Estimated by a model fitted to DFT

We ran ML-estimated r2SCAN+rVV10 on Ba₃MgNb₂O₉ (112̄0) [P3̄m1] covered by Cs₂SnCl₆ (110) [Fm3̄m] and found that its work of separation is 0.61 J/m².